- amorphous Si0.67Y0.24Al0.09O0.734N0.734: ML-r2SCAN with HSE06's shift (remark: a learned potential made the glass; this method failed a lab check) predicted E_Tauc 4.64 eV
- K5AuSe12 in No. 215: ML-r2SCAN+rVV10 hole effective mass 3.20 m_0
- monolayer WSSe (S side down) on Cu(110): ML-r2SCAN+rVV10 with HSE06 band edges (remark: this method failed a lab check) Schottky barrier height for electrons 0.42 eV
- Ga(IO3)3 in No. 173, Fe atom occupying a Ga lattice site: ML-DD-RSH-CAM (remark: further charges may be stable) transition level ε(0/1-) measured from the VBM 3.61 eV
- Na5Y4Si4O17 in No. 82: ML-HSE06 with spin-orbit coupling where it matters, averaged at 300 K, over all directions direction-averaged hole mass from HSE06 8.1 m_0
- SrCuAl in P4/nmm: ML-r2SCAN ω_p 4.90 eV
- Lu2Se(10-12) in No. 194: ML-r2SCAN+rVV10 γ_surf 1.12 J/m2
- crystalline NbTiN2/ZrO2, with 2 O/nm² at the interface: ML-r2SCAN (remark: a learned potential made the glass; this method failed a lab check) EWF 4.19 eV
- Ho2Zn(SO4)2(TiO3)2(0 1 0) in No. 2, from the bulk band edges: ML-HSE06 (remark: 4f levels left out) ionization energy 8.69 eV
- MgZnHfO4 in No. 74, neutral vacancy on the O sublattice, oxygen-rich environment: ML-r2SCAN E_f 5.79 eV
- amorphous Ge41Te39Se20: ML-r2SCAN with HSE06's shift (remark: a learned potential made the glass; this method failed a lab check) predicted E_Tauc 0.57 eV
- CrGa4Ge in No. 12: ML-r2SCAN ω_p 3.96 eV